The numbers that follow are not calculations or measurements: all are machine-learned estimates of what the specified method would give. Some random noise has been added.

Estimated r2SCAN meta-GGA segregation energy per dopant atom for HfGe$_{2}$ (C49) on Si (001) with substitutional tellurium on the Si site at the interface (remark: an idealized interface): -1.62 eV.
The interface segregation energy obtained with estimated r2SCAN meta-GGA for VGe$_{2}$ (CrSi2 type) on Ge (110) with carbon on the Ge sublattice at the interface (remark: an idealized interface) is -0.7 eV.
The value we adopt for the estimated r2SCAN meta-GGA segregation energy of an interface between Ta (bcc) and Si (110) containing lithium at an interstitial site (remark: an idealized interface) is -0.79 eV.
As for a single gold interstitial at the plane of contact between TiB$_{2}$ and Si (111) (remark: an idealized interface), the dopant segregation energy (positive if the dopant prefers the semiconductor interior to every interface site) with estimated r2SCAN meta-GGA comes out at -2.3 eV.
Question: For one oxygen atom in an interstitial position at the a-Al$_{0.6}$Ti$_{0.4}$O$_{1.7}$/Si (001) interface (remark: an idealized interface; a learned potential made the glass), what is the interface segregation energy in estimated r2SCAN meta-GGA? Answer: -1.3 eV.
[estimated r2SCAN meta-GGA] The interfacial segregation energy (energy at the preferred interface site, taking the semiconductor interior as zero) for an interstitial manganese atom at the Si (110) face beneath a layer of TiB (relaxed from COD 9008946) (remark: an idealized interface) is -2.2 eV.
Based on estimated r2SCAN meta-GGA, the interface segregation energy (referenced to the dopant inside the semiconductor, negative if the best interface site attracts it) for an interstitial silver atom at the junction of Nb$_{3}$Rh (relaxed from COD 1538197) and Si (110) (remark: an idealized interface) is estimated at about -2.2 eV.
For the segregation energy (best interface site versus semiconductor bulk, negative values favour pile-up) of a single platinum interstitial located at the Ge (111)/PtGe$_{2}$ boundary (remark: an idealized interface), estimated r2SCAN meta-GGA yields -1.8 eV.
Result for the Rh/Si (001) interface with an interstitial titanium atom (remark: an idealized interface), estimated r2SCAN meta-GGA level, segregation energy (minimum dopant energy over interface sites minus its energy within the semiconductor): -2.6 eV.
The predicted interface segregation energy for antimony substituting for Si at the interface of Si (001) with an overlayer of Ni$_{2}$B (remark: an idealized interface), using estimated r2SCAN meta-GGA, is about -0.4 eV.
Density functional theory with estimated r2SCAN meta-GGA puts the interface segregation energy (referenced to the dopant inside the semiconductor, negative if the best interface site attracts it) for lithium at an interstitial site at the interface between LaCu$_{2}$ and Si (001) (remark: an idealized interface) at -1.1 eV.
The estimated r2SCAN meta-GGA number for the best-site segregation energy (interface minus semiconductor interior) of the HfSi$_{2}$ (C49)/Ge (110) heterointerface hosting the cobalt interstitial (remark: an idealized interface) is -3.59 eV.
Property: minimum segregation energy (interface minus semiconductor interior, at the most favourable site); system: the Sb_Si substitutional defect at the junction of CaAl$_{2}$ and Si (001) (remark: an idealized interface); estimated r2SCAN meta-GGA value: about -1.4 eV.
Note on RhSi (FeSi type) on Si (001) with interstitial boron at the interface (remark: an idealized interface): segregation energy (final minus initial energy as the dopant leaves the semiconductor interior for the best interface site) with estimated r2SCAN meta-GGA is -4.0 eV.
The estimated r2SCAN meta-GGA value of the interfacial segregation energy (energy at the preferred interface site, taking the semiconductor interior as zero) for the bismuth-on-Si substitution at the plane of contact between YIn$_{3}$ and Si (001) (remark: an idealized interface) is -1.7 eV.
For a system consisting of the zinc-on-Ge substitution sitting between the PdSi film and the Ge (111) surface (remark: an idealized interface), the estimated r2SCAN meta-GGA energy of segregation (dopant at the optimal interface site minus dopant in the semiconductor) is about -1.1 eV.
Checked the estimated r2SCAN meta-GGA minimum segregation energy (interface minus semiconductor interior, at the most favourable site) for an extra gold atom between lattice sites at the Ge (001) face beneath a layer of NiGa (remark: an idealized interface) and got about -2.1 eV.
